According to ML-r2SCAN with HSE06 band edges, Rh2Sn on InAlAs2(001) (remark: this method failed a lab check) has an n-SBH of 0.63 eV. According to ML-RPBE, the monoclinic TiNb2N2(10-1) surface (C2/c) has an E_ads(O) from RPBE of -2.13 eV. According to ML-r2SCAN with HSE06 band edges, the point defect C_P in tetragonal ZnSiP2 (I-42d) (growth conditions most conducive to defect formation) (remark: further charges may be stable) has a defect formation energy at mid-gap of 1.55 eV. According to ML-r2SCAN+rVV10 with HSE06 band edges, P-3m1 Hf2N2S(01-11) on Immm RbO(011) has a valence band offset ΔEv (positive if lower in the substrate) of -1.02 eV. At the ML-r2SCAN level, tetragonal CaGd2F8 (P4/mmm) shows an effective mass of holes of 4.7 m_0. At the ML-r2SCAN level, the rhombohedral Co5Rh3(0001) surface (R-3m) shows a ΔE_H* (r2SCAN) of -0.48 eV. According to ML-r2SCAN, orthorhombic Cr4CuBe7 (I222) has a plasma energy of 1.98 eV. At the ML-HSE06 with spin–orbit coupling level, the interface of GaP0.3125As0.6875 with AlP0.3125As0.6875 (substrate: In0.125Al0.875As(001)) (remark: this method failed a lab check) shows a conduction band offset ΔEc (positive if lower in the first layer) of -0.14 eV. According to ML-r2SCAN+rVV10, amorphous Hf74La26 oxynitride with 39% N (remark: a learned potential made the glass) has a formation energy E_f of -2.93 eV/atom. At the ML-r2SCAN+rVV10 level, the monoclinic LiNiPaSe3(10-1) surface (P2_1/m) shows a surface energy per unit area of 0.44 J m⁻². According to ML-r2SCAN, the crystalline Ti3Tl–Al2O3 interface, with 7 O/nm² at the interface (remark: a learned potential made the glass; this method failed a lab check) has an EWF of 3.83 eV. According to ML-r2SCAN with HSE06 band edges, the point defect H_O in monoclinic Ba2Si3O8 (P2_1) (remark: further charges may be stable) has a donor level (0/+) above Ev of 4.28 eV. At the ML-r2SCAN level, CaAl2 on InAlP2(110) shows an interfacial energy per unit area (γ_int) of -0.05 J m⁻². At the ML-r2SCAN+rVV10 with HSE06 band edges level, 1L BiOI in contact with TiC (100) (remark: this method failed a lab check) shows an n-SBH of -0.18 eV. According to ML-r2SCAN, SnSiF6 (Fm-3m) (remark: without LO-TO splitting) has an ω_max(Γ) of 715 cm⁻¹. According to ML-r2SCAN, from the Fermi surface, Pd5Te4 (P21/c) has an average plasma frequency ωp of 3.28 eV. According to ML-r2SCAN, orthorhombic Ca2In3Si2As7Se3 (Pnma) has a high-frequency dielectric constant ε∞ (r2SCAN) of 10.5. At the ML-r2SCAN level, non-crystalline cobalt-tungsten-tantalum (59 at.% Co, 24 at.% W and 17 at.% Ta) (remark: a learned potential made the glass) shows a ρ of 13.90 g/cm3. According to ML-r2SCAN+rVV10, the point defect V_N⁰ in orthorhombic CaYN (Cmcm) (μ_N at the N-rich limit) has an E_f of 4.01 eV. At the ML-r2SCAN with HSE06 band edges level, Tb on Sm's site in SmOF (R-3m) (in the growth that favours it most) (remark: further charges may be stable) shows a defect formation energy at mid-gap of 0.07 eV. At the ML model of a dielectric-dependent hybrid with spin–orbit coupling level, the interface of Pb0.5Ca0.5TiO3 with Pb0.5Ca0.5ZrO3 (substrate: PrScO3(001)) (remark: this method failed a lab check) shows a valence band offset ΔEv (positive if lower in the second layer) of 0.09 eV. According to ML-r2SCAN+U, trigonal CaTa2O6 (P-3) has an optical dielectric constant of 3.97. According to ML-r2SCAN+rVV10, Fm-3m ThO2 (111) on an I-42d ZnSnP2 (110) substrate (remark: this method failed a lab check) has a W_sep of 0.94 J m⁻². At the ML-r2SCAN level, the tetragonal Ir4Co3Si(211) surface (I4/mmm) shows a surface energy per unit area of 2.40 J m⁻². According to ML-r2SCAN, the point defect V_Ag⁰ in rhombohedral Nb6Ag7 (R-3m) (μ_Ag at the Ag-rich limit) has an E_f of 1.29 eV. At the ML-r2SCAN level, the (301) surface of RuCu8 (I4/mmm) shows a WF of 4.86 eV. According to ML-HSE06 with spin–orbit coupling, Cd0.5Mg0.5Te/CdS on AlSb(110) (remark: this method failed a lab check) has a conduction band offset ΔEc (positive if lower in the first layer) of -1.30 eV. At the ML-r2SCAN level, the rhombohedral Sr3Rh2Zn3(11-20) surface (R3m) shows a surface energy per unit area of 0.74 J m⁻². According to ML-r2SCAN, monoclinic Sn3As4Pd3Se6S3 (P2_1/c) has an optical dielectric constant of 14.4. According to ML-r2SCAN, tetragonal Li2BaS2 (I4/mmm) (at a temperature of 300 K) has a κL (isotopically pure) of 3.7 W m⁻¹ K⁻¹. At the ML-r2SCAN+rVV10 level, CsKGeSe2Te (C2/m) shows a predicted energy gap of 1.46 eV. According to ML-r2SCAN+rVV10 with HSE06 band edges, Pmc2_1 InGaN2 (100) [wurtzite (11-20)] covered by Fm-3m La (110) (remark: this method failed a lab check) has an n-SBH of 0.00 eV.